Compound, Symmetry, System, Method, Remark, Result
monoclinic BaIn11Sn, #12, -, ML-DFT-r2SCAN, -, plasma energy 5.35 eV
Cr2Si, P-3m1, (0001) surface, ML-r²SCAN+rVV10, -, surface energy per unit area 2.25 J/m²
triclinic C7H12Cl3CuNO, #2, -, ML-DFT-HSE06, -, estimated band gap 3.05 eV
BiMgO3, R3, -, ML-DFT-r2SCAN, -, m_e* 1.33 m_e
CdMn(CO3)2, R-3, "neutral Cd vacancy, Cd-rich", ML-r²SCAN+U, -, energy of formation 4.87 eV
Pd(100)/GaSe monolayer contact, -, -, ML-r²SCAN+rVV10 with HSE06 band edges, this method failed a lab check, E_c − E_F at the interface 1.20 eV
orthorhombic ScLaSb, #64, -, ML-DFT-r2SCAN, without LO-TO splitting, ω_max(Γ) 216 cm-1
tetragonal (NH4)2ZnBr4·2H2O, #136, -, ML-r²SCAN+rVV10, -, m_e* 0.43 m_e